In place of calculations or measurements, all entries below give a machine-learned model's estimate of what the named method would yield. Some random noise has been added.

Checked the ML-estimated HSE06 defect-pair binding energy for the nearest-neighbour pair of La occupying one B site and Zr at an interstitial site in cubic BN (remark: all defects neutral) and got 0.2 eV.
For the N interstitial adjacent to a single Pt interstitial in Si2N2O (Cmc21), the defect binding energy (pair and separate parts all uncharged, positive means bound) at the ML-estimated HSE06 level of theory is about 4.0 eV.
If ML-estimated HSE06 is used for the S vacancy with P occupying one W site as its nearest neighbour in monolayer WS2, the resulting binding energy (drop in energy from two distant neutral defects to one neutral pair) is about 1.6 eV.
Our ML-estimated HSE06 estimate of the pair binding energy (energy of the isolated neutral defects minus that of the neutral pair) for an adsorbed Cu atom with Au occupying one W site as its nearest neighbour in monolayer WS2 is about 2.7 eV.
Density functional theory with ML-estimated HSE06 puts the binding energy (separated minus paired, all defects neutral) for one Ru atom adsorbed on the sheet adjacent to a single Au atom replacing Mo in monolayer MoSe2 at 3.5 eV.
The ML-estimated HSE06 prediction for the defect-pair binding energy (all species neutral, positive for attraction) of a complex of a single Zr atom replacing Zn and a single In atom replacing Zn at nearest-neighbour separation in zinc-blende ZnS is about 0.76 eV.
With ML-estimated HSE06, the neutral-pair binding energy for Si substituting for Ga and a vacancy on the P sublattice in adjacent positions in the zinc-blende GaP lattice is 0.6 eV.
Within the ML-estimated HSE06 approximation, the complex binding energy (sum of the two neutral formation energies minus that of the neutral pair) for the 1NN complex of Bi substituting for O with one As atom in place of a host O atom in hexagonal La2O3 takes the value 0.9 eV.
ML-estimated HSE06 complex binding energy (sum of the two neutral formation energies minus that of the neutral pair) for an extra Pt atom between lattice sites with one O atom in an interstitial position as its nearest neighbour in bixbyite In2O3: about 2.3 eV.
Entry for a defect pair in zinc-blende BAs with interstitial Zr next to C at a site normally held by B: ML-estimated HSE06 neutral-pair binding energy = about 1.1 eV.
ML-estimated HSE06 puts the defect-pair binding energy (all species neutral, positive for attraction) for substitutional P on the O site with Te substituting for O as its nearest neighbour in ZnO (P63mc) at about 0.3 eV.
Going by ML-estimated HSE06, the binding energy (separated minus paired, all defects neutral) for the Ti_Ca substitutional defect with Sn occupying one Ca site as its nearest neighbour in CaF2 (Fm-3m) should be about 1.2 eV.
